Task: estimate the ML-r²SCAN+U and PBEsol+U result for ScPa2VSe4S2 (P21).
Answer: ε∞ 17.0

Task: estimate the ML-r²SCAN result for Ba6LuGa(BO3)6 (R-3, #148).
Answer: ε∞ 3.25